Values estimated by a neural network for real and hypothetical materials.

barium uranium sulfide (Ba₄US₆) (R3̄c); ML-r2SCAN; r2SCAN high-frequency relative permittivity 5.15